Estimates, from a fitted model

One useful number: Sr3Ca2Si2N6 has an ML-estimated high-frequency dielectric constant of 4.85.